ML estimates for known or invented materials:

Calculations on the (31-1) monoclinic Au<sub>6</sub>GaMg<sub>3</sub> surface (space group P2<sub>1</sub>/m) with ML-r2SCAN meta-GGA yield a work function of 4.42 eV.
Calculations on the (100) orthorhombic C<sub>5</sub>Nb<sub>6</sub> surface (space group Cmmm) with ML-r2SCAN meta-GGA yield a work function of 3.67 eV.
With ML-r2SCAN meta-GGA, we obtain for the (111) cubic AlTi<sub>3</sub>Zn surface (space group Pm-3m) a work function of 4.36 eV.
Calculations on the (111) cubic MoReTi<sub>6</sub> surface (space group Pm-3) with ML-r2SCAN meta-GGA yield a work function of 3.48 eV.